# Surrogate-model predictions for known or invented materials (not simulated directly)

monoclinic Pb<sub>3</sub>GeO<sub>5</sub> (P2<sub>1</sub>)
functional: ML-r²SCAN
atomization energy per atom: 4.39 eV/atom

orthorhombic Sc<sub>2</sub>Ta<sub>5</sub>Sn<sub>2</sub>Ge<sub>3</sub>N<sub>2</sub> (Amm2)
functional: ML-r²SCAN
DOS at the Fermi level: 0.391 per eV per atom